Estimated by a model fitted to DFT

ML-r2SCAN predicts that the +1 state of interstitially diffusing Pd in GeO2 (α-quartz) has a migration energy of 0.47 eV.
surrogate r2SCAN predicts that Y on Ti moving with a neighbouring V_Ti in charge state -5 in rutile TiO2 has an activation energy for migration of 1.95 eV.
estimated r2SCAN predicts that the K_Ge–V_Ge complex [+1] in Ge (space group Fd-3m) (diamond-cubic) has a long-range migration barrier of 1.99 eV.
ML-r2SCAN gives Sb migration by the vacancy mechanism in Ga2O3 (space group C2/m) (β-phase, on Ga's site, paired with a vacancy of Ga, charge -1) a hopping barrier for long-range diffusion of 3.04 eV.
ML-estimated r2SCAN gives In interstitial carrying total charge +1 in LiTaO3 (rhombohedral) a migration barrier of 1 eV.
ML-HSE06 predicts that the 0 state of O-site S with an adjacent O vacancy in bixbyite Sc2O3 has a migration energy of 3.13 eV.
estimated HSE06 predicts that C-site Li with an adjacent C vacancy in charge state +1 in SiC (3C) has a diffusion barrier of 4.46 eV.
estimated r2SCAN predicts that interstitial tungsten diffusion in ZnTe (space group F-43m) (zinc-blende, charge +3) has an energy barrier for diffusion (excluding formation) of 1.5 eV.
estimated r2SCAN predicts that diffusing Si interstitials carrying total charge +2 in InGaZnO4 (space group P2/m) (ordered crystalline) has a migration enthalpy of 1.39 eV.
surrogate r2SCAN predicts that interstitial Hf, q = 0 in α-Al2O3 has a migration barrier of 2.25 eV.
estimated r2SCAN predicts that Te migration by the vacancy mechanism in MgO (space group Fm-3m) (rock-salt, on O's site, paired with a vacancy of O, charge +2) has a migration barrier of 3.84 eV.
ML-predicted r2SCAN gives the K interstitial in charge state +1 in BN (zinc-blende) a migration barrier of 1.73 eV.